Estimated by a model fitted to DFT

With estimated hybrid DFT (HSE06), we obtain for migration of the W interstitial in LAO (LaAlO<sub>3</sub>) [R-3c, #167] (rhombohedral, q = 0) a migration barrier of 1.58 eV. With surrogate DFT (r2SCAN), we obtain for migration of the Ti interstitial in tungsten diselenide (WSe<sub>2</sub>) [P6<sub>3</sub>/mmc, #194] (bulk 2H, q = +1) a migration barrier of 1.65 eV. With ML-DFT (r2SCAN), we obtain for migration of the Bi interstitial in zinc telluride (ZnTe) [F-43m, #216] (zinc-blende, q = -1) a migration barrier of 0.93 eV. Calculations on migration of the vanadium interstitial in silicon carbide (SiC) [P6<sub>3</sub>mc, #186] (4H, q = +1) with estimated DFT (r2SCAN) yield a migration barrier of 2.99 eV.